Estimated by a model fitted to DFT

{"compound": "GaP", "system": "N–vacancy pair moving on the P sublattice, -2 charge state", "method": "surrogate r²SCAN", "migration barrier [eV]": 2.67}
{"compound": "CdTe", "system": "diffusion of interstitial Pt, +2 charge state", "method": "surrogate r²SCAN", "migration barrier [eV]": 0.83}
{"compound": "InP", "system": "diffusion of interstitial Ag, +2 charge state", "method": "ML-estimated HSE", "migration barrier [eV]": 0.68}
{"compound": "Al2O3", "space_group": "C2/m", "system": "F migration by the interstitial mechanism, θ-phase, charge +1", "method": "ML-r²SCAN", "migration barrier [eV]": 1.35}